Estimated by a model fitted to DFT

ML-estimated HSE06 run on zinc-blende Si0.5Ge0.5 in F-43m, Mn_i-V_Ge pair, compositionally ordered alloy (remark: shallow levels aren't counted) finished: transition level above valence band (0/-1) = 0.48 eV